Machine-learning estimates, not calculations

ML-predicted r2SCAN+rVV10 gives orthorhombic Ag3Sn(100) grown on orthorhombic LaAsTe(100) (remark: this method failed a lab check: work of separation) an ideal work of separation (W_sep) of 0.85 J m-2.

ML-predicted r2SCAN+rVV10 gives I4/mcm Ni2B(211) on Im-3m W(110) an ideal work of separation (W_sep) of 5.19 J m-2.

ML-predicted r2SCAN+rVV10 gives cubic NbO(110) grown on trigonal SiO2(01-11) (remark: this method failed a lab check: work of separation) an ideal work of separation (W_sep) of 1.79 J m-2.

ML-predicted r2SCAN+rVV10 predicts that orthorhombic V2B3(010) grown on β-Mn-type Mo3Al2C(100) has an ideal work of separation (W_sep) of 5.57 J m-2.

ML-predicted r2SCAN+rVV10 gives cation-ordered rock-salt Li3NbO4(100) grown on tetragonal AuI(001) an ideal work of separation (W_sep) of 0.27 J m-2.

ML-predicted r2SCAN+rVV10 gives α-SrTa2O6(100) grown on orthorhombic NdGaO3(001) an ideal work of separation (W_sep) of 2.62 J m-2.

ML-predicted r2SCAN+rVV10 predicts that F-43m NdPdBi(100) on P2/c MgWO4(010) has an ideal work of separation (W_sep) of 0.99 J m-2.

ML-predicted r2SCAN+rVV10 predicts that zircon-type ZrSiO4(100) grown on tetragonal Sm2O2Te(101) has an ideal work of separation (W_sep) of 1.09 J m-2.

ML-predicted r2SCAN+rVV10 predicts that orthorhombic BaTiO3(100) grown on tetragonal Rb2CaH4(001) has an ideal work of separation (W_sep) of 0.7 J m-2.

ML-predicted r2SCAN+rVV10 gives hexagonal Be(10-11) grown on rhombohedral Ba2NF(0001) (remark: this method failed a lab check: work of separation) an ideal work of separation (W_sep) of 1.13 J m-2.

ML-predicted r2SCAN+rVV10 gives monoclinic MgV2O6(001) grown on tetragonal ZnF2(110) an ideal work of separation (W_sep) of 0.49 J m-2.

ML-predicted r2SCAN+rVV10 predicts that cubic YNiBi(100) grown on cubic Ge(100) has an ideal work of separation (W_sep) of 1.83 J m-2.

ML-predicted r2SCAN+rVV10 predicts that a Hf(0001) coating on LaInO3(010) (remark: this method failed a lab check: a work of adhesion's change between two substrates) has a separation work of 4.41 J m-2.

ML-predicted r2SCAN+rVV10 predicts that cubic VN(100) grown on rocksaline MgMoN2(0001) (remark: this method failed a lab check: work of separation) has an ideal work of separation (W_sep) of 1.89 J m-2.

ML-predicted r2SCAN+rVV10 predicts that Pm-3m LaPb3(111) on Fm-3m Na2Te(111) (remark: this method failed a lab check: work of separation) has an ideal work of separation (W_sep) of 0.38 J m-2.

ML-predicted r2SCAN+rVV10 predicts that cubic LaZn(110) grown on fcc Co(100) has an ideal work of separation (W_sep) of 3.06 J m-2.

ML-predicted r2SCAN+rVV10 gives orthorhombic Co2Si(100) grown on tetragonal Ti5Te4(110) an ideal work of separation (W_sep) of 2.66 J m-2.

ML-predicted r2SCAN+rVV10 predicts that tetragonal Ti5Te4(100) grown on orthorhombic BaAg2(011) has an ideal work of separation (W_sep) of 0.54 J m-2.

ML-predicted r2SCAN+rVV10 predicts that C2/m ZnV2O6(10-1) on P21/m V2O5(001) has an ideal work of separation (W_sep) of 0.26 J m-2.

ML-predicted r2SCAN+rVV10 predicts that orthorhombic RuP2(010) grown on orthorhombic Ca3VN3(010) has an ideal work of separation (W_sep) of 1.21 J m-2.

ML-predicted r2SCAN+rVV10 predicts that C15 LuIr2(111) grown on cubic Si(111) (remark: this method failed a lab check: work of separation) has an ideal work of separation (W_sep) of 3.7 J m-2.

ML-predicted r2SCAN+rVV10 gives tetragonal FeGa3(101) grown on rhombohedral Bi2Se3(0001) an ideal work of separation (W_sep) of 0.86 J m-2.

ML-predicted r2SCAN+rVV10 predicts that a Zr(0001) coating on Sr-terminated SrHfO3(010) (remark: this method failed a lab check: a work of adhesion's change between two substrates) has a separation work of 1.62 J m-2.

ML-predicted r2SCAN+rVV10 gives Pm-3m AuZn(110) on Fd-3m Ti2C(110) an ideal work of separation (W_sep) of 3.79 J m-2.